Ca<sub>2</sub>CuGe<sub>2</sub>Sb (No. 160) | ML-DFT (r2SCAN) | bulk modulus 56 GPa